Rough figures, taken from calculations and perturbed at random

o-HfO2 (Pca21), O vacancy beside Si at a Hf site by approximate HSE06 → 0/-1 level relative to the VBM 4.59 eV